Surrogate-model predictions for possibly hypothetical materials:

We ran ML-DFT-r2SCAN on the (001) surface of Ca2Ru2C3 [C2/m] and found that its workfunction is 2.54 eV.
We ran ML-DFT-r2SCAN on the (301) surface of La4TaN5 [I4/m] and found that its workfunction is 1.96 eV.
We ran ML-DFT-PBEsol on the (150) surface of Nb2ZnN [Cmcm] and found that its workfunction is 3.94 eV.
When the (101) surface plane of B3 Mg3 N3 Sc1 [Pm] is calculated with ML-r²SCAN+rVV10, the workfunction is 3.15 eV.
We ran ML-DFT-r2SCAN on the (112) surface plane of Sn1 Y1 Zr2 [P4/mmm] and found that its workfunction is 3.60 eV.
When the (021) surface plane of Ba3 Sn3 Zn2 [Cmcm] is calculated with ML-r²SCAN+rVV10, the workfunction is 2.44 eV.
We ran ML-DFT-r2SCAN on the (111) surface plane of La1 Te1 [Fm3̄m] and found that its workfunction is 3.81 eV.
We ran ML-DFT-r2SCAN on the (021) surface plane of Mg1 Y3 [Pnma] and found that its workfunction is 3.26 eV.
When the (001) surface of CaCr2Al10 [P4/nmm] is calculated with ML-DFT-r2SCAN, the workfunction is 3.53 eV.
When the (211) surface of Ba2PtP3 [P21/c] is calculated with ML-r²SCAN+rVV10, the workfunction is 3.34 eV.
When the (30-31) surface of TiIr3Ba2 [P6/mmm] is calculated with ML-DFT-r2SCAN, the workfunction is 2.45 eV.
We ran ML-DFT-r2SCAN on the (001) surface of PdSb2 [C2/m] and found that its workfunction is 4.66 eV.
When the (101̄) surface plane of Al1 Sn1 Sr2 [P2₁/m] is calculated with ML-r²SCAN+rVV10, the workfunction is 2.38 eV.
When the (101̄0) surface plane of Bi1 Fe3 Sc2 [P6₃/mmc] is calculated with ML-DFT-r2SCAN, the workfunction is 3.69 eV.
We ran ML-DFT-r2SCAN on the (105) surface plane of Al1 Zr8 [I4/mmm] and found that its workfunction is 3.92 eV.
When the (010) surface plane of O2 Rh1 Sr1 [Cmcm] is calculated with ML-DFT-r2SCAN, the workfunction is 1.98 eV.